Machine-learning estimates, not calculations

crystal & symmetry & case & theory & result \\
\hline
monoclinic Ga$_{2}$O$_{3}$ & - & La$_{\mathrm{Ga}}$-W$_{\mathrm{Ga}}$ associate & ML-HSE06 hybrid DFT & binding energy of the complex (> 0 is attractive) for La$_{\mathrm{Ga}}^{0}$ + W$_{\mathrm{Ga}}^{2+}$ -> (La$_{\mathrm{Ga}}$-W$_{\mathrm{Ga}}$)$^{2+}$ 0.08 eV \\
monoclinic InGaZnO$_{4}$ & #10 & Al$_{\mathrm{Ga}}$-Ca$_{\mathrm{In}}$ associate, ordered alloy & ML-HSE06 hybrid DFT & binding energy of the complex (> 0 is attractive) for neutral defects 0 eV \\
4H-SiC & #186 & Cd$_{\mathrm{Si}}$-Sc$_{\mathrm{Si}}$ associate & surrogate HSE06 hybrid DFT & binding energy of the complex (> 0 is attractive) for Fermi level at the valence band maximum 0.12 eV \\
baddeleyite (ZrO$_{2}$) & - & Ca$_{\mathrm{Zr}}$-O$_{\mathrm{i}}$ associate & ML-HSE06 hybrid DFT & binding energy of the complex (> 0 is attractive) for Ca$_{\mathrm{Zr}}^{0}$ + O$_{\mathrm{i}}^{0}$ -> (Ca$_{\mathrm{Zr}}$-O$_{\mathrm{i}}$)$^{0}$ 1.4 eV \\
alpha-Al2O3 & R-3c & Li on Al's site next to interstitial Na & estimated HSE06 hybrid DFT & binding energy of the complex (> 0 is attractive) for Fermi level at the conduction band minimum 0.68 eV \\
wurtzite ZnO & - & C$_{\mathrm{Zn}}$-C$_{\mathrm{Zn}}$ associate & ML-HSE06 hybrid DFT & binding energy of the complex (> 0 is attractive) for C$_{\mathrm{Zn}}^{0}$ + C$_{\mathrm{Zn}}^{0}$ -> (C$_{\mathrm{Zn}}$-C$_{\mathrm{Zn}}$)$^{0}$ 2.59 eV \\
monoclinic HfO$_{2}$ & #14 & Y$_{\mathrm{Hf}}$-O$_{\mathrm{i}}$ associate & ML-estimated HSE06 hybrid DFT & binding energy of the complex (> 0 is attractive) for neutral defects 1.08 eV \\
zinc-blende BN & - & P$_{\mathrm{N}}$-K$_{\mathrm{i}}$ associate & ML-predicted HSE06 hybrid DFT & binding energy of the complex (> 0 is attractive) for P$_{\mathrm{N}}^{0}$ + K$_{\mathrm{i}}^{1+}$ -> (P$_{\mathrm{N}}$-K$_{\mathrm{i}}$)$^{1+}$ 0.03 eV \\
wurtzite AlN & P63mc & Sb on Al's site next to Y on Al's site & ML-predicted HSE06 hybrid DFT & binding energy of the complex (> 0 is attractive) for Sb$_{\mathrm{Al}}^{2-}$ + Y$_{\mathrm{Al}}^{0}$ -> (Sb$_{\mathrm{Al}}$-Y$_{\mathrm{Al}}$)$^{2-}$ 0.55 eV \\
cubic Y$_{2}$O$_{3}$ & - & Mg$_{\mathrm{Y}}$-Zr$_{\mathrm{Y}}$ associate & surrogate HSE06 hybrid DFT & binding energy of the complex (> 0 is attractive) for Mg$_{\mathrm{Y}}^{1-}$ + Zr$_{\mathrm{Y}}^{0}$ -> (Mg$_{\mathrm{Y}}$-Zr$_{\mathrm{Y}}$)$^{1-}$ 0.15 eV \\
zinc-blende GaAs & #216 & Ba$_{\mathrm{Ga}}$-Si$_{\mathrm{Ga}}$ associate & surrogate HSE06 hybrid DFT & binding energy of the complex (> 0 is attractive) for neutral defects 1.55 eV \\
Si-I & - & Ni$_{\mathrm{i}}$-O$_{\mathrm{i}}$ associate & ML-estimated HSE06 hybrid DFT & binding energy of the complex (> 0 is attractive) for Ni$_{\mathrm{i}}^{0}$ + O$_{\mathrm{i}}^{0}$ -> (Ni$_{\mathrm{i}}$-O$_{\mathrm{i}}$)$^{0}$ 0.36 eV \\
wurtzite GaN & - & S$_{\mathrm{N}}$-Na$_{\mathrm{i}}$ associate & estimated HSE06 hybrid DFT & binding energy of the complex (> 0 is attractive) for Fermi level at the valence band maximum -0.42 eV \\
rutile TiO$_{2}$ & - & In$_{\mathrm{Ti}}$-Ni$_{\mathrm{i}}$ associate & ML-estimated HSE06 hybrid DFT & binding energy of the complex (> 0 is attractive) for neutral defects 2.68 eV \\